Machine-learning estimates, not calculations

crystal & method & remark & work of separation (WoS) [J/m²] \\
\hline
GaP(111)B (F-43m) with a MgPd(111) (Pm-3m) overlayer & surrogate r2SCAN+rVV10 & this method failed a lab check: work of separation & 2.42 \\